Neural-network predictions for possibly hypothetical materials (not first-principles results):

| Crystal | Symmetry | Method | Result |
|---|---|---|---|
| Cu3Ir(10-10) surface | P63/mmc | ML-DFT (r2SCAN) | ΔE_H2O* (r2SCAN) -0.5 eV |
| RhPd4Pt4 | I4/mmm | ML-DFT (r2SCAN) | estimated bandgap 0.0 eV |